Estimates, from a fitted model

Each compound, then its ML-estimated enthalpy of formation ΔH_f [eV/atom]
GaClO = -1.89
Ti₀.₀₄Zr₀.₉₆N₀.₅₆ (titanium zirconium nitride) = -1.50
TmNaO4 [I41/amd] = -2.13
Cs2LiRuCl7 = -1.64
TcK₄PO₄ [I4₁/a, no. 88] = -1.92
CdCuSe₂ (cadmium copper selenide) = -0.41
PPd₂ [Fm3̄m, no. 225] = -0.52
Ta₅Ge₃ (tantalum germanide) = -0.40
Zn2Si3Mo2N8 = -0.81
PdNi2 = -0.03
intermetallic LaAl₄ [Imma, no. 74] = -0.40
intermetallic Er₅Sr₂₄ [I4̄3m, no. 217] = 0.02
MnMg₂O₄ (manganese magnesium oxide) = -2.63
intermetallic V₂Cu₃ = 0.07
ZrSnO₄ (zirconium tin oxide) [Pbcn, no. 60] = -2.89
NbF₂ (niobium fluoride) = -2.57